## orthorhombic intermetallic Zr3Mg2Ir3Al (space group Amm2, #38)
ML-r2SCAN meta-GGA results
44 component of the elastic stiffness tensor in Voigt notation: 51.8 GPa

## triclinic ordered K0.5Na0.5AlTeS (space group P-1, #2)
ML-r²SCAN+rVV10 results
44 component of the elastic stiffness tensor in Voigt notation: 10.0 GPa

## tetragonal Rb5Na2Ag8V5O20 (space group I-4, #82)
ML-r²SCAN+rVV10 results
44 component of the elastic stiffness tensor in Voigt notation: 15.1 GPa

## monoclinic iridium platinum germanide Ir3PtGe4 (space group Pm, #6)
ML-r2SCAN meta-GGA results
44 component of the elastic stiffness tensor in Voigt notation: 84.8 GPa

## η-carbide-type Zr4Pd2O
ML-r2SCAN meta-GGA results
44 component of the elastic stiffness tensor in Voigt notation: 55.7 GPa

## orthorhombic bismuth iron ruthenium germanide Bi2FeRuGe4 (space group Amm2, #38)
ML-r2SCAN meta-GGA results
44 component of the elastic stiffness tensor in Voigt notation: 38.2 GPa

## trigonal ordered BaTe0.25Se0.25S0.5 (space group P-3m1, #164)
ML-r²SCAN+rVV10 results
44 component of the elastic stiffness tensor in Voigt notation: 32.3 GPa

## SrYBiCoO5 (space group P4mm)
ML-r²SCAN+U results
44 component of the elastic stiffness tensor in Voigt notation: 33.2 GPa